| compound | symmetry | system | functional | remark | result |
|---|---|---|---|---|---|
| K2MnCdCo3Te6 | Fddd, orthorhombic | - | ML-r²SCAN | - | predicted band gap E_g 0.36 eV |
| glassy Ge-As-Te-Se (26 at.% As, 21 at.% Te and 18 at.% Se, balance Ge) | - | - | ML-r²SCAN | a learned potential made the glass | static relative permittivity ε_r 20.0 |
| barite-type BaSeO4 | - | - | ML-r²SCAN | without LO-TO splitting | ω_max(Γ) 913 cm⁻¹ |
| monoclinic TiO(001)/trigonal CaMg2Bi2(0001) junction | - | - | ML-r2SCAN+rVV10 | this method failed a lab check | separation work 1.28 J/m² |
| NaLi12Ca3AsP6 | P1, triclinic | V(P) defect, in the growth that favours it most | ML-r2SCAN with HSE06 band edges | further charges may be stable | midgap formation energy 0.85 eV |
| Zr2V2O8(SO4) | Cc, monoclinic | - | ML-r²SCAN | - | heat of formation -2.71 eV per atom |
| SrAs2O6 | P4/mmm, tetragonal | - | ML-r²SCAN | - | B_0 156 GPa |
| Lu2Hf2WSi4 | Pnma, orthorhombic | - | ML-r²SCAN | - | shear modulus G 94 GPa |